formula & space group & theory & remark & result \\
\hline
cubic TiW(110) [bcc (110)]/cubic aluminum arsenide (110) & - & ML-r²SCAN+rVV10 with HSE06 band edges & this method failed a lab check & electron barrier 0.56 eV \\
Ga2 W1 & Immm & ML-PBEsol + spin-orbit coupling & - & resistivity at 300 K 29.1 μΩ cm \\
Al1 Ga4 Mg5(101) & P4/mmm & ML-r²SCAN & - & surface energy 0.75 J/m2 \\
Cs2Ca6GeO12 & Cmce & ML-r²SCAN & - & hole mass 5.2 m_e \\